Estimates, from a fitted model

Columns: ML-estimated fusion temperature [K]; ML-estimated volume per atom [Å³]; ML-estimated incompressibility [GPa]
Rh2YNd | 1500, 21, 100
EuTlHO2 | 1000, 16.3, 46
Ir7Sn6Mn4 | 1500, 18.3, 150
RhSi2 | 1600, 14.7, 180
Ag3PS3 | 850, 21, 34
InCl3 | 680, 27, 13
NdCs2Br5 | 990, 38, 14
Nd3Cs3Te2Br6Cl2 | 1100, 38, 19
Zn2GeS4 | 1300, 21, 53
Mg3Si4 | 1100, 19.4, 64
NiCr2 | 1600, 11.7, 200
CaRbCl3 | 1000, 30, 24
LiCs2Cl6 | 520, 30, 11
TlAuBr4 | 520, 32, 15
Hg4Se3O4F12 | 540, 15.3, 30
AgPF6 (Fm-3m, cubic) | 450, 14.4, 24